Surrogate-model predictions

Calculations on diffusion of interstitial hafnium in 3C-SiC [F-43m] (+2 charge state) with ML-predicted HSE06 yield a migration barrier of 1.99 eV.
With ML-estimated r²SCAN, we obtain for Va_{Ti}-mediated Ba_{Ti} diffusion in anatase TiO2 [I41/amd] (-6 charge state) a migration barrier of 2.25 eV.
With ML-predicted HSE06, we obtain for Ca on Al's site next to Zn on Al's site in α-Al2O3 [R-3c] (remark: shallow levels aren't counted) a (−/0) charge transition level below the CBM of 6.93 eV.
Calculations on the Ag_{Hf}-La_{Hf} complex in ferroelectric orthorhombic HfO2 with ML-HSE06 (remark: shallow levels aren't counted) yield a donor ionization energy (0/+) of 5.53 eV.
With estimated HSE06, we obtain for the Si_{Ga}-Li_{i} complex in zinc-blende GaAs [F-43m] (remark: shallow levels aren't counted) a (0/2+) charge transition level above the VBM of 1.22 eV.
Calculations on sulfur on a lattice site complexed with a vanadium interstitial in diamond cubic Si [Fd-3m] with ML-HSE06 yield a binding energy E_b for S_{Si}^+ + vanadium_{i}^+ → (S_{Si}–vanadium_{i})^2+ (positive means attraction) of 0.74 eV.
Calculations on As on In's site next to Re on In's site in zinc-blende InP [F-43m] with surrogate HSE06 yield a binding energy E_b for As_{In}^2+ + Re_{In}^+ → (As_{In}–Re_{In})^3+ (positive means attraction) of -0.37 eV.
Calculations on diffusion of interstitial tellurium in α-quartz SiO2 [P3221] (+2 charge state) with surrogate HSE06 yield a migration barrier of 0.54 eV.